Approximate values from a learned model (not first-principles results)

Q: What does ML-r2SCAN+rVV10 give for the V(Bi)^× defect in thallium bismuth selenide in #123 (Bi-rich conditions)?
A: The E_f is 1.0 eV.

Task: estimate the ML-r2SCAN+rVV10 result for the V(Te)^× defect in MgBaTe2 in #122 (Te-rich conditions).
Answer: E_f 3.6 eV